Estimates, from a fitted model

Columns: ML-estimated bandgap [eV]; ML-estimated average volume per atom [Å³/atom]
KCl0.95N0.05O4 = 6.7 15.31
BaCu2GeO4 = 2.4 14.66
CaCd2S4Zn = 3.0 23.6
Mn0.3Pd1.7TeMoO7 = 2.0 14.32
C20H17ClBr2O2.4S1.6 = 2.4 11.67
Li4Se4Ti = 2.2 22.0
KO6SbW2 = 1.8 15.26
YIn3S6 = 1.3 22.1
P21/c BaCdCuSe3 = 1.6 26.0
Rb0.97Cs0.03Cl = 8.3 36.1
DyAl3S5.4O0.6 = 3.3 20.3
InNaSe4Si = 2.7 27.5
Rb0.99Cs0.01F (#225) = 10.2 22.7
CO5Pb2.7Sr0.3 = 3.2 16.14
Mn2Si0.95Ge0.05O4 = 5.1 11.60
Ag3NbSTe3 = 1.5 29.4
BaHgTe2 = 1.1 35.7
CrTe2Tl = 0.08 27.6
NdP2S8Tm = 2.8 23.0
Ge0.2Si0.8O2 = 7.3 12.75
Zn0.5Mg0.7Se0.5S0.3 = 2.7 20.7
KNbS6 = 2.0 23.5
As2Ca2Zn = 1.5 23.9
Ti0.98Bi0.02O2 = 3.2 10.78